Surrogate-model predictions

compound & method & interfacial work of separation [J/m^2] \\
\hline
film of YH2 (110) [Fm-3m] on LaZn (110) [Pm-3m] & estimated r²SCAN+rVV10 & 2.08 \\
film of Cu2O (111) [Pn-3m] on Al5C3N (0001) [P6_3/mmc] & estimated r²SCAN+rVV10 & 1.28 \\
film of AuSn (10-11) [P6_3/mmc] on Co2MnSn (110) [Fm-3m] & estimated r²SCAN+rVV10 & 2.13 \\
film of Bi2Se3 (0001) [R-3m] on RbLaS2 (0001) [R-3m] & estimated r²SCAN+rVV10 & 0.24 \\